Estimates, from a fitted model

Columns: ML-estimated bulk modulus B [GPa]; ML-estimated Debye temperature θ_D [K]; ML-estimated heat of formation [eV/atom]
EuGdO3 = 142 370 -3.62
K6Cr2GePb3O13 = 35.1 240 -1.81
tetragonal ILuO4 (I41/amd, no. 141) = 83 270 -1.87
H3NaIr2O6 = 95 360 -1.06
TbSb12Ru4 = 102 260 -0.34
PrZn2 = 53 230 -0.39
TiMn3O6 (R-3) = 162 530 -2.42
GaNb = 166 390 -0.39
Mg0.9Mn0.1O2H2 = 43.6 570 -1.84
GaB3 = 150 740 0.03
Ta2Ni4O9 = 189 490 -2.11
BeTeO4 = 92 510 -1.75
MnPOs = 200 370 -0.39
triclinic CuAuCl5 (P-1, no. 2) = 15.8 150 -0.48
Fe0.75Cu1.25GeO4 = 145 460 -1.50
Tb2Te3 = 54 200 -1.60